Estimated by a model fitted to DFT

formula	method	remark	work of separation [J/m2]
I4/mcm Ni2B(211) on P4/nmm PrOI(001)	ML-predicted r2SCAN+rVV10	this method failed a lab check: work of separation	0.41
Ga(010)/TiO<sub>2</sub>(101) (anatase type) interface	ML-predicted r2SCAN+rVV10	this method failed a lab check: a work of adhesion's change between two substrates	0.58
P63/mmc Nb2AlC(0001) on Cmce P(010)	ML-predicted r2SCAN+rVV10	this method failed a lab check: work of separation	3.05
LaOF(101) [P4/nmm]/GaAs(111)B [F-43m] interface	ML-predicted r2SCAN+rVV10	-	0.88
I4/mmm ZrAl3(101) on Pm-3m RuAl(100)	ML-predicted r2SCAN+rVV10	-	5.61
Cu<sub>3</sub>Sn(100) [Pmmn]/YGe(111) [Cmcm] interface	ML-predicted r2SCAN+rVV10	-	1.8
Li<sub>2</sub>O(111) [Fm-3m]/SnO<sub>2</sub>(100) [P4<sub>2</sub>/mnm] interface	ML-predicted r2SCAN+rVV10	-	0.59
NaMgF<sub>3</sub>(010) [Pnma]/Cs<sub>2</sub>TeBr<sub>6</sub>(100) [Fm-3m] interface	ML-predicted r2SCAN+rVV10	-	0.21
YGa<sub>2</sub>(11-20) [P6/mmm]/Cr(110) [Im-3m] interface	ML-predicted r2SCAN+rVV10	-	3.03
BiInO<sub>3</sub>(010) [Pna2<sub>1</sub>]/NaErS<sub>2</sub>(10-14) [R-3m] interface	ML-predicted r2SCAN+rVV10	-	0.87
SrH<sub>2</sub>(011) [Pnma]/TiS<sub>3</sub>(001) [P2<sub>1</sub>/m] interface	ML-predicted r2SCAN+rVV10	-	0.48
Pm-3m RuAl(110) on I-43d Sc4C3(110)	ML-predicted r2SCAN+rVV10	this method failed a lab check: work of separation	2.39